Surrogate-model predictions.

Calculations on AlN(101̄0) covered by Re₂P with ML-r2SCAN yield an interface energy E_int of 2.45 J m⁻².
Calculations on ScZn on Cd2SeTe(110) with ML-r2SCAN yield an interface energy E_int of -0.64 J m⁻².